# Estimates from a network trained on simulations for materials that may not exist (not first-principles results)

Ag (111)/Ta2C (01−12) (anti-CdI2 type) by ML-r²SCAN+rVV10 => equilibrium interface separation deq 2.02 angstrom